According to ML-r²SCAN, Lu2InSn2Bi2Au2 (P3m1) has a free-carrier plasma frequency of 3.26 eV.